Q: What does ML-DFT-r2SCAN give for the (101) face of monoclinic Ag₂ZrO₃ (P2₁/c)?
A: The VBM depth below vacuum is 5.53 eV.

Q: What does ML-DFT-r2SCAN give for the (100) surface of K2HgSnTe4 (I-42m)?
A: The VBM depth below vacuum is 5.55 eV.

Q: What does ML-DFT-r2SCAN give for the (012) surface of LiSm2YTe5 (Immm) (remark: 4f levels left out)?
A: The VBM depth below vacuum is 5.26 eV.

Q: What does ML-r2SCAN+rVV10 give for the (010) surface of Ag2SiSe3 (Cc)?
A: The VBM depth below vacuum is 5.74 eV.

Q: What does ML-DFT-r2SCAN give for the (001) face of orthorhombic Rb₂WO₃(RuO₃) (Pnma)?
A: The VBM depth below vacuum is 3.83 eV.

Task: estimate the ML-DFT (LDA) result for the (010) face of triclinic Li₂Zn₃InS₅ (P-1).
Answer: VBM depth below vacuum 5.48 eV

Task: estimate the ML-DFT-r2SCAN result for the (111) face of cubic Ce₃TiO₈ (Pm-3m).
Answer: VBM depth below vacuum 6.71 eV

Task: estimate the ML-DFT-r2SCAN result for the (010) face of orthorhombic GdAgSn₂O₆ (Pmn2₁).
Answer: VBM depth below vacuum 5.96 eV

Q: What does ML-DFT-r2SCAN give for the (001) face of monoclinic CsTbP₄O₁₂ (P2₁) (remark: 4f levels left out)?
A: The VBM depth below vacuum is 7.07 eV.

Task: estimate the ML-DFT-r2SCAN result for the (100) face of monoclinic Y₁₂BiTa₃O₂₈ (P2).
Answer: VBM depth below vacuum 5.09 eV

Task: estimate the ML-DFT-r2SCAN result for the (101) surface of Ba2SiO4 (P-42m).
Answer: VBM depth below vacuum 4.27 eV

Q: What does ML-DFT-r2SCAN give for the (010) face of monoclinic LiCuSi₂P₁₂ (Cc)?
A: The VBM depth below vacuum is 4.99 eV.

Task: estimate the ML-DFT-r2SCAN result for the (11-20) face of rhombohedral Ba₃SO₆ (R-3).
Answer: VBM depth below vacuum 3.79 eV

Task: estimate the ML-DFT-r2SCAN result for the (001) face of tetragonal BiSbO₃ (P4/nmm).
Answer: VBM depth below vacuum 4.84 eV

Task: estimate the ML-DFT-r2SCAN result for the (103) face of tetragonal Ho₂O₂Te (I4/mmm) (remark: 4f levels left out).
Answer: VBM depth below vacuum 4.02 eV

Task: estimate the ML-DFT-r2SCAN result for the (10-17) face of rhombohedral BaSr₂(PO₄)₂ (R3m).
Answer: VBM depth below vacuum 5.55 eV